Approximate values from a learned model for materials that may not exist (not calculations).

With an ML model of a dielectric-dependent hybrid+SOC, we obtain for the NaTa₀.₂₅Sb₀.₇₅O₃–NaSbO₃ heterointerface, strained to CaZr₀.₅Sn₀.₅O₃ (001) (remark: this method failed a lab check) a valence band lineup (NaTa₀.₂₅Sb₀.₇₅O₃ measured from NaSbO₃) of 0.08 eV.
With an ML model of a dielectric-dependent hybrid+SOC, we obtain for the CaZrO₃–Ca₀.₅Pb₀.₅Sn₀.₅Ti₀.₅O₃ heterointerface, strained to BaSnO₃ (001) (remark: this method failed a lab check) a valence band lineup (CaZrO₃ measured from Ca₀.₅Pb₀.₅Sn₀.₅Ti₀.₅O₃) of -1.31 eV.
With an ML model of a dielectric-dependent hybrid+SOC, we obtain for the La₀.₅Bi₀.₅Lu₀.₅Y₀.₅O₃–SrZr₀.₇₅Sn₀.₂₅O₃ heterointerface, strained to SrZr₀.₇₅Sn₀.₂₅O₃ (001) (remark: this method failed a lab check) a valence band lineup (La₀.₅Bi₀.₅Lu₀.₅Y₀.₅O₃ measured from SrZr₀.₇₅Sn₀.₂₅O₃) of 1.29 eV.
Calculations on β-AlIn0.5Ga0.5O3/β-Al0.5In0.25Ga1.25O3 on β-Al1.25Ga0.75O3(001) with an ML model of a dielectric-dependent hybrid+SOC (remark: this method failed a lab check) yield a valence band lineup (β-AlIn₀.₅Ga₀.₅O₃ measured from β-Al₀.₅In₀.₂₅Ga₁.₂₅O₃) of 0.00 eV.
With an ML model of a dielectric-dependent hybrid+SOC, we obtain for the Ba₀.₅Pb₀.₅TiO₃–CaSnO₃ heterointerface, strained to BaSn₀.₂₅Ti₀.₇₅O₃ (001) (remark: this method failed a lab check) a valence band lineup (Ba₀.₅Pb₀.₅TiO₃ measured from CaSnO₃) of 1.61 eV.
Calculations on the BaSn₀.₅Ge₀.₅O₃–LaScO₃ heterointerface, strained to Sr₀.₅Pb₀.₅Hf₀.₅Sn₀.₅O₃ (001) with an ML model of a dielectric-dependent hybrid+SOC (remark: this method failed a lab check) yield a valence band lineup (BaSn₀.₅Ge₀.₅O₃ measured from LaScO₃) of -0.15 eV.
With an ML model of a dielectric-dependent hybrid+SOC, we obtain for CaTiO3/CaZr0.75Ti0.25O3 on PbTi0.5Ge0.5O3(001) (remark: this method failed a lab check) a valence band lineup (CaTiO₃ measured from CaZr₀.₇₅Ti₀.₂₅O₃) of 0.44 eV.
With an ML model of a dielectric-dependent hybrid+SOC, we obtain for the β-Al₂O₃–β-Al₀.₇₅Ga₁.₂₅O₃ heterointerface, strained to β-Ga₂O₃ (2̄01) (remark: this method failed a lab check) a valence band lineup (β-Al₂O₃ measured from β-Al₀.₇₅Ga₁.₂₅O₃) of -0.31 eV.
Calculations on PbHf0.5Ge0.5O3/CaHfO3 on PbSnO3(001) with an ML model of a dielectric-dependent hybrid+SOC (remark: this method failed a lab check) yield a valence band lineup (PbHf₀.₅Ge₀.₅O₃ measured from CaHfO₃) of 1.06 eV.
Calculations on the KTaO₃–K₀.₅Na₀.₅Ta₀.₂₅Nb₀.₇₅O₃ heterointerface, strained to GdScO₃ (001) with an ML model of a dielectric-dependent hybrid+SOC (remark: this method failed a lab check) yield a valence band lineup (KTaO₃ measured from K₀.₅Na₀.₅Ta₀.₂₅Nb₀.₇₅O₃) of -0.16 eV.
Calculations on the La₀.₅Bi₀.₅ScO₃–SrZrO₃ heterointerface, strained to BaTi₀.₂₅Ge₀.₇₅O₃ (001) with an ML model of a dielectric-dependent hybrid+SOC (remark: this method failed a lab check) yield a valence band lineup (La₀.₅Bi₀.₅ScO₃ measured from SrZrO₃) of 1.38 eV.
Calculations on the β-AlIn₀.₂₅Ga₀.₇₅O₃–β-AlGaO₃ heterointerface, strained to β-Al₀.₂₅In₀.₅Ga₁.₂₅O₃ (010) with an ML model of a dielectric-dependent hybrid+SOC (remark: this method failed a lab check) yield a valence band lineup (β-AlIn₀.₂₅Ga₀.₇₅O₃ measured from β-AlGaO₃) of -0.08 eV.
Calculations on the YLuO₃–CaZrO₃ heterointerface, strained to BiScO₃ (001) with an ML model of a dielectric-dependent hybrid+SOC (remark: this method failed a lab check) yield a valence band lineup (YLuO₃ measured from CaZrO₃) of 0.98 eV.
With an ML model of a dielectric-dependent hybrid+SOC, we obtain for the SrHf₀.₅Sn₀.₅O₃–Sr₀.₅Ca₀.₅Hf₀.₇₅Sn₀.₂₅O₃ heterointerface, strained to GdScO₃ (001) (remark: this method failed a lab check) a valence band lineup (SrHf₀.₅Sn₀.₅O₃ measured from Sr₀.₅Ca₀.₅Hf₀.₇₅Sn₀.₂₅O₃) of -0.08 eV.
Calculations on the β-AlGaO₃–β-Ga₂O₃ heterointerface, strained to β-Al₀.₅In₀.₂₅Ga₁.₂₅O₃ (010) with an ML model of a dielectric-dependent hybrid+SOC (remark: this method failed a lab check) yield a valence band lineup (β-AlGaO₃ measured from β-Ga₂O₃) of -0.01 eV.
With an ML model of a dielectric-dependent hybrid+SOC, we obtain for the AgNbO₃–CaZr₀.₅Sn₀.₅O₃ heterointerface, strained to YGaO₃ (001) (remark: this method failed a lab check) a valence band lineup (AgNbO₃ measured from CaZr₀.₅Sn₀.₅O₃) of 1.60 eV.
Calculations on the KTa₀.₅Sb₀.₅O₃–BaZrO₃ heterointerface, strained to PbTiO₃ (001) with an ML model of a dielectric-dependent hybrid+SOC (remark: this method failed a lab check) yield a valence band lineup (KTa₀.₅Sb₀.₅O₃ measured from BaZrO₃) of -0.38 eV.
Calculations on the BaSnO₃–KTa₀.₂₅Nb₀.₇₅O₃ heterointerface, strained to BaSnO₃ (001) with an ML model of a dielectric-dependent hybrid+SOC (remark: this method failed a lab check) yield a valence band lineup (BaSnO₃ measured from KTa₀.₂₅Nb₀.₇₅O₃) of -0.58 eV.
With an ML model of a dielectric-dependent hybrid+SOC, we obtain for the BaHf₀.₂₅Ti₀.₇₅O₃–Ba₀.₅Pb₀.₅Hf₀.₅Ti₀.₅O₃ heterointerface, strained to BiIn₀.₇₅Lu₀.₂₅O₃ (001) (remark: this method failed a lab check) a valence band lineup (BaHf₀.₂₅Ti₀.₇₅O₃ measured from Ba₀.₅Pb₀.₅Hf₀.₅Ti₀.₅O₃) of -0.35 eV.
With an ML model of a dielectric-dependent hybrid+SOC, we obtain for the KNbO₃–SrZr₀.₇₅Sn₀.₂₅O₃ heterointerface, strained to NaTaO₃ (001) (remark: this method failed a lab check) a valence band lineup (KNbO₃ measured from SrZr₀.₇₅Sn₀.₂₅O₃) of 0.35 eV.
Calculations on the LaScO₃–LaAl₀.₅In₀.₅O₃ heterointerface, strained to LSAT (001) with an ML model of a dielectric-dependent hybrid+SOC (remark: this method failed a lab check) yield a valence band lineup (LaScO₃ measured from LaAl₀.₅In₀.₅O₃) of 0.23 eV.
With an ML model of a dielectric-dependent hybrid+SOC, we obtain for β-AlGaO3/β-Ga2O3 on β-Al1.25Ga0.75O3(010) (remark: this method failed a lab check) a valence band lineup (β-AlGaO₃ measured from β-Ga₂O₃) of -0.01 eV.
Calculations on the β-Al₀.₇₅In₀.₂₅GaO₃–β-Al₁.₅In₀.₂₅Ga₀.₂₅O₃ heterointerface, strained to β-AlGaO₃ (001) with an ML model of a dielectric-dependent hybrid+SOC (remark: this method failed a lab check) yield a valence band lineup (β-Al₀.₇₅In₀.₂₅GaO₃ measured from β-Al₁.₅In₀.₂₅Ga₀.₂₅O₃) of 0.27 eV.
With an ML model of a dielectric-dependent hybrid+SOC, we obtain for the KTa₀.₇₅Nb₀.₂₅O₃–NaTa₀.₅Nb₀.₅O₃ heterointerface, strained to SrTiO₃ (001) (remark: this method failed a lab check) a valence band lineup (KTa₀.₇₅Nb₀.₂₅O₃ measured from NaTa₀.₅Nb₀.₅O₃) of 0.04 eV.
Calculations on the Ba₀.₅Sr₀.₅Zr₀.₂₅Sn₀.₇₅O₃–LaAlO₃ heterointerface, strained to SrTiO₃ (001) with an ML model of a dielectric-dependent hybrid+SOC (remark: this method failed a lab check) yield a valence band lineup (Ba₀.₅Sr₀.₅Zr₀.₂₅Sn₀.₇₅O₃ measured from LaAlO₃) of -0.62 eV.
With an ML model of a dielectric-dependent hybrid+SOC, we obtain for the CaSnO₃–Ca₀.₅Pb₀.₅ZrO₃ heterointerface, strained to LaInO₃ (001) (remark: this method failed a lab check) a valence band lineup (CaSnO₃ measured from Ca₀.₅Pb₀.₅ZrO₃) of -1.57 eV.
With an ML model of a dielectric-dependent hybrid+SOC, we obtain for the β-Al₁.₂₅Ga₀.₇₅O₃–β-Al₁.₂₅In₀.₅Ga₀.₂₅O₃ heterointerface, strained to β-Al₀.₂₅Ga₁.₇₅O₃ (001) (remark: this method failed a lab check) a valence band lineup (β-Al₁.₂₅Ga₀.₇₅O₃ measured from β-Al₁.₂₅In₀.₅Ga₀.₂₅O₃) of -0.16 eV.
Calculations on the Ba₀.₅Pb₀.₅Sn₀.₇₅Ti₀.₂₅O₃–Ba₀.₅Sr₀.₅TiO₃ heterointerface, strained to PbSnO₃ (001) with an ML model of a dielectric-dependent hybrid+SOC (remark: this method failed a lab check) yield a valence band lineup (Ba₀.₅Pb₀.₅Sn₀.₇₅Ti₀.₂₅O₃ measured from Ba₀.₅Sr₀.₅TiO₃) of -0.11 eV.
With an ML model of a dielectric-dependent hybrid+SOC, we obtain for KNbO3/AgNbO3 on LaAl0.5Y0.5O3(001) (remark: this method failed a lab check) a valence band lineup (KNbO₃ measured from AgNbO₃) of -0.64 eV.
With an ML model of a dielectric-dependent hybrid+SOC, we obtain for the β-AlGaO₃–β-Al₀.₇₅Ga₁.₂₅O₃ heterointerface, strained to β-Ga₂O₃ (2̄01) (remark: this method failed a lab check) a valence band lineup (β-AlGaO₃ measured from β-Al₀.₇₅Ga₁.₂₅O₃) of -0.07 eV.
With an ML model of a dielectric-dependent hybrid+SOC, we obtain for the β-Ga₂O₃–β-Al₁.₂₅In₀.₅Ga₀.₂₅O₃ heterointerface, strained to β-Al₁.₂₅Ga₀.₇₅O₃ (001) (remark: this method failed a lab check) a valence band lineup (β-Ga₂O₃ measured from β-Al₁.₂₅In₀.₅Ga₀.₂₅O₃) of -0.01 eV.
With an ML model of a dielectric-dependent hybrid+SOC, we obtain for Sr0.5Pb0.5TiO3/LaGa0.5In0.5O3 on KTa0.25Nb0.75O3(001) (remark: this method failed a lab check) a valence band lineup (Sr₀.₅Pb₀.₅TiO₃ measured from LaGa₀.₅In₀.₅O₃) of 1.04 eV.